| Crystal | Symmetry | Case | Theory | Isotropic average of the lattice thermal conductivity tensor at 300 K without isotopic disorder (phonon Boltzmann equation, r2SCAN meta-GGA) [W/mK] |
|---|---|---|---|---|
| Ac2HgO4 | P-3m1 | temperature: 300 | ML-DFT-r2SCAN | 6.6 |